Neural-network predictions for materials that may not exist (not calculations).

At the ML-r²SCAN with HSE06 band edges level, a C substitutional on Bi (CBi) in BiSc(AlO3)2 (R-3) (remark: further charges may be stable) shows a (0/-1) acceptor level above the valence band of 2.5 eV. At the ML-r²SCAN with HSE06 band edges level, S vacancy in AgAlS2 (I-42d) (remark: further charges may be stable) shows a (0/-1) acceptor level above the valence band of 2.7 eV. According to ML-DD-RSH-CAM, a Co substitutional on Al (CoAl) in CuAlO2 (R-3m) (remark: further charges may be stable) has a (0/-1) acceptor level above the valence band of 1.3 eV. According to ML-r²SCAN+rVV10 with HSE06 band edges, the Rb vacancy (VRb) in Rb2YPuTe4 (P2/m) (remark: further charges may be stable) has a (0/-1) acceptor level above the valence band of 0.1 eV. At the ML-DD-RSH-CAM level, Se on P's site in SrCa4P8 (C2/m) (remark: further charges may be stable) shows a (0/-1) acceptor level above the valence band of 1.5 eV. At the ML-HSE06 level, a P substitutional on Si (PSi) in Cu2ZnSiSe4 (Pmn2_1) (remark: further charges may be stable) shows a (0/-1) acceptor level above the valence band of 1.2 eV. At the ML-r²SCAN+rVV10 with HSE06 band edges level, a Mn substitutional on S (MnS) in Mo8Se4S9O3 (I4_1/amd) (remark: further charges may be stable) shows a (0/-1) acceptor level above the valence band of 0.9 eV. According to ML-r²SCAN with HSE06 band edges, Te on P's site in CaIr2P2 (P3221) (remark: further charges may be stable) has a (0/-1) acceptor level above the valence band of 0.6 eV. According to ML-r²SCAN with HSE06 band edges, a Mg substitutional on In (MgIn) in In(NO3)3 (Cc) (remark: further charges may be stable) has a (0/-1) acceptor level above the valence band of 1.8 eV. According to ML-r²SCAN with HSE06 band edges, a Mg substitutional on Nd (MgNd) in RbNdMo2O8 (Pbcn) (remark: further charges may be stable; 4f levels left out) has a (0/-1) acceptor level above the valence band of 1.6 eV. According to ML-HSE06, an Ag-on-Zn antisite (AgZn) in AgZn2TlSe4 (I-42m) (remark: further charges may be stable) has a (0/-1) acceptor level above the valence band of 0.2 eV. At the ML-r²SCAN+rVV10 with HSE06 band edges level, Mn on Pt's site in Rb2PtCl6 (Fm-3m) (remark: further charges may be stable) shows a (0/-1) acceptor level above the valence band of 2.4 eV. At the ML-r²SCAN with HSE06 band edges level, a C substitutional on N (CN) in Si3N4 (Fd-3m) (remark: further charges may be stable) shows a (0/-1) acceptor level above the valence band of 1.8 eV. According to ML-HSE06, Li vacancy in Fr2Li2HfTe4 (C222) (remark: further charges may be stable) has a (0/-1) acceptor level above the valence band of 0.4 eV. At the ML-r²SCAN with HSE06 band edges level, a N substitutional on O (NO) in Sc2O2S (P6_3/mmc) (remark: further charges may be stable) shows a (0/-1) acceptor level above the valence band of 0.3 eV. At the ML-HSE06 level, interstitial W (W_i) in WO2 (P6_3/mmc) (remark: further charges may be stable) shows a (0/-1) acceptor level above the valence band of 2.0 eV. According to ML-r²SCAN with HSE06 band edges, a N substitutional on O (NO) in ZnSn2O5 (Cmcm) (remark: further charges may be stable) has a (0/-1) acceptor level above the valence band of 1.3 eV. According to ML-HSE06, Li on Be's site in Hg2BeTe3 (Cmc21) (remark: further charges may be stable) has a (0/-1) acceptor level above the valence band of 0.0 eV. At the ML-HSE06 level, a Li substitutional on Mg (LiMg) in Zn2MgAs2 (Cmc2_1) (remark: further charges may be stable) shows a (0/-1) acceptor level above the valence band of 0.0 eV. At the ML-r²SCAN+rVV10 with HSE06 band edges level, the Mg vacancy (VMg) in Na4MgGe2S6 (C2) (remark: further charges may be stable) shows a (0/-1) acceptor level above the valence band of 1.0 eV. According to ML-DD-RSH-CAM, a Se-on-Mo antisite (SeMo) in MoSeO (P-6m2) (remark: further charges may be stable) has a (0/-1) acceptor level above the valence band of 0.9 eV. According to ML-r²SCAN with HSE06 band edges, a U-on-Tl antisite (UTl) in UTl2In6MoO16 (Cmc2_1) (remark: further charges may be stable) has a (0/-1) acceptor level above the valence band of 2.3 eV. At the ML-HSE06 level, P on Se's site in Sn3Ru2Se3S7 (R3m) (remark: further charges may be stable) shows a (0/-1) acceptor level above the valence band of 0.5 eV. At the ML-DD-RSH-CAM level, a N substitutional on Se (NSe) in IrSe2 (P2_1/c) (remark: further charges may be stable) shows a (0/-1) acceptor level above the valence band of 0.2 eV.